Machine-learning estimates (not calculations).

| formula | symmetry | case | theory | remark | result |
|---|---|---|---|---|---|
| Hf₄C₂S | R-3m, rhombohedral | - | ML-r2SCAN | - | ΔHf -1.16 eV/atom |
| CdZnTeSe | I212121 | - | ML-r2SCAN+rVV10 | - | valence-band hole effective mass 0.55 m_e |
| intermetallic PtFeGa₃ | Pm-3m, cubic | - | ML-r2SCAN | - | shear modulus 54 GPa |
| intermetallic Sr₂LaPt₆ | P6/mmm, hexagonal | - | ML-r2SCAN | - | plasma frequency 3.14 eV |
| RaPb2 | P-3m1 | (11-20) surface | ML-RPBE | - | RPBE ΔE_ads(*H) 0.22 eV |
| intermetallic Ca₄CoAgAu₂ | P2, monoclinic | - | ML-r2SCAN | - | plasma frequency 2.43 eV |
| Ge₃P₄ | R-3m, rhombohedral | - | ML-r2SCAN+rVV10 | without LO-TO splitting | highest Γ-point phonon frequency 383 1/cm |
| Ba₂CaWO₆ (barium calcium tungsten oxide) | R-3, rhombohedral | Ca on the Ba site, at the chemical potential limit most favorable to the defect | ML-r2SCAN with HSE06 band edges | further charges may be stable | midgap formation energy 0.71 eV |
| rhombohedral Al₂O₃ (01-12) on trigonal Pr₂O₂S (0001) | - | - | ML-r2SCAN+rVV10 with HSE06 band edges | 4f levels left out | valence band offset (film relative to the substrate) -1.31 eV |
| Sc4Ni2RhZn | P-3m1 | - | ML-r2SCAN | - | plasma frequency 4.17 eV |
| NbN/AlP (110) | - | - | ML-r2SCAN with HSE06 band edges | this method failed a lab check | n-type barrier height 0.76 eV |
| Sc₃Zn₄Ge₂ (scandium zinc germanide) | P-62m, hexagonal | - | ML-r2SCAN | - | shear modulus 66 GPa |
| Tl13Cd2Co4Ni3 | P-1 | (113) surface | ML-r2SCAN+rVV10 | - | work function Φ 3.82 eV |
| largely disordered ScTc/ZrO₂ | - | - | ML-r2SCAN | a learned potential made the glass | unrelaxed W_sep 4.89 J m-2 |
| RbTa2O5F | I-4m2 | - | ML-r2SCAN | without LO-TO splitting | highest Γ-point phonon frequency 934 1/cm |
| rhombohedral TlBiTe₂ (0001) on cubic InP (111)B, fit 2 | - | - | ML-r2SCAN+rVV10 with HSE06 band edges | - | valence band offset (film relative to the substrate) -0.02 eV |